Formula & Method & Interfacial energy γ [J/m2] \\
\hline
Pt$_3$Sn/diamond(110) Schottky junction & ML-r2SCAN meta-GGA & 4.3 \\
TaSn$_2$/Si(001) Schottky junction, with interfacial Sb & ML-r2SCAN meta-GGA & 1.0 \\
LuSi/Ga$_2$AsSb(110) Schottky junction & ML-r2SCAN meta-GGA & 0.1 \\
Ca5Sb3 on InP(001) & ML-r2SCAN meta-GGA & -0.4 \\